a-K-Zr-Y-O (cation ratio K:Zr:Y = 47:36:17) was studied in ML-r2SCAN with HSE06's shift (remark: a learned potential made the glass; this method failed a lab check), where its predicted Tauc gap equals 4.92 eV.
a-Se-S (6 at.% S, balance Se) was studied in ML-r2SCAN with HSE06's shift (remark: a learned potential made the glass; this method failed a lab check), where its predicted Tauc gap equals 1.50 eV.
Within ML-r2SCAN with HSE06's shift, amorphous Ta58Te42 oxide (remark: a learned potential made the glass; this method failed a lab check) is found to have a predicted Tauc gap of 4.03 eV.
amorphous Si44Ge11Se45 was studied in ML-r2SCAN with HSE06's shift (remark: a learned potential made the glass; this method failed a lab check), where its predicted Tauc gap equals 1.58 eV.
a-Ta-Bi-Zn-O (cation ratio Ta:Bi:Zn = 55:37:8) was studied in ML-r2SCAN with HSE06's shift (remark: a learned potential made the glass; this method failed a lab check), where its predicted Tauc gap equals 4.11 eV.
Within ML-r2SCAN with HSE06's shift, a-Al-Hf-Sr-O (cation ratio Al:Hf:Sr = 61:33:6) (remark: a learned potential made the glass; this method failed a lab check) is found to have a predicted Tauc gap of 5.83 eV.
Within ML-r2SCAN with HSE06's shift, a-Se-Te-Ge-As (23 at.% Te, 19 at.% Ge and 9 at.% As, balance Se) (remark: a learned potential made the glass; this method failed a lab check) is found to have a predicted Tauc gap of 1.23 eV.
Within ML-r2SCAN with HSE06's shift, a-Ta-S-As (41 at.% S and 8 at.% As, balance Ta) (remark: a learned potential made the glass; this method failed a lab check) is found to have a predicted Tauc gap of 2.59 eV.
a-Nb-La-O (cation ratio Nb:La = 82:18) was studied in ML-r2SCAN with HSE06's shift (remark: a learned potential made the glass; this method failed a lab check), where its predicted Tauc gap equals 4.27 eV.
amorphous La70Ta19Nb6Ti5 oxide was studied in ML-r2SCAN with HSE06's shift (remark: a learned potential made the glass; this method failed a lab check), where its predicted Tauc gap equals 4.82 eV.
Within ML-r2SCAN with HSE06's shift, amorphous Ti61Al30Ta9 oxide (remark: a learned potential made the glass; this method failed a lab check) is found to have a predicted Tauc gap of 4.14 eV.
amorphous P60Si40 oxide was studied in ML-r2SCAN with HSE06's shift (remark: a learned potential made the glass; this method failed a lab check), where its predicted Tauc gap equals 7.56 eV.
amorphous Bi-La-O (cation ratio Bi:La = 79:21) was studied in ML-r2SCAN with HSE06's shift (remark: a learned potential made the glass; this method failed a lab check), where its predicted Tauc gap equals 3.02 eV.
Within ML-r2SCAN with HSE06's shift, a-Ti-Nb-Si-W-O (cation ratio Ti:Nb:Si:W = 54:26:14:6) (remark: a learned potential made the glass; this method failed a lab check) is found to have a predicted Tauc gap of 4.12 eV.
Within ML-r2SCAN with HSE06's shift, amorphous S25Ge16Se59 (remark: a learned potential made the glass; this method failed a lab check) is found to have a predicted Tauc gap of 1.88 eV.
Within ML-r2SCAN with HSE06's shift, a-Te-Sb-Si-Ge (40 at.% Sb, 13 at.% Si and 4 at.% Ge, balance Te) (remark: a learned potential made the glass; this method failed a lab check) is found to have a predicted Tauc gap of 0.58 eV.
Within ML-r2SCAN with HSE06's shift, a-Hf-B-Y-La-O (cation ratio Hf:B:Y:La = 34:23:22:21) (remark: a learned potential made the glass; this method failed a lab check) is found to have a predicted Tauc gap of 5.67 eV.
amorphous Sr94Mo6 oxynitride with 16% N was studied in ML-r2SCAN with HSE06's shift (remark: a learned potential made the glass; this method failed a lab check), where its predicted Tauc gap equals 2.88 eV.
Within ML-r2SCAN with HSE06's shift, amorphous Ge35Sb13As12Se40 (remark: a learned potential made the glass; this method failed a lab check) is found to have a predicted Tauc gap of 0.73 eV.
Within ML-r2SCAN with HSE06's shift, a-Zr18.3Si16.2O58.3N7.2 (remark: a learned potential made the glass; this method failed a lab check) is found to have a predicted Tauc gap of 4.49 eV.
Within ML-r2SCAN with HSE06's shift, a-Hf19.7Al10.3La9.5O43.6N17 (remark: a learned potential made the glass; this method failed a lab check) is found to have a predicted Tauc gap of 3.85 eV.
a-Al-Ta-Sc-O (cation ratio Al:Ta:Sc = 53:38:9) was studied in ML-r2SCAN with HSE06's shift (remark: a learned potential made the glass; this method failed a lab check), where its predicted Tauc gap equals 4.97 eV.
Within ML-r2SCAN with HSE06's shift, a-Se-Te-C-Si (24 at.% Te, 22 at.% C and 20 at.% Si, balance Se) (remark: a learned potential made the glass; this method failed a lab check) is found to have a predicted Tauc gap of 1.55 eV.
a-Si-Ga-B-O (cation ratio Si:Ga:B = 71:15:14) was studied in ML-r2SCAN with HSE06's shift (remark: a learned potential made the glass; this method failed a lab check), where its predicted Tauc gap equals 6.00 eV.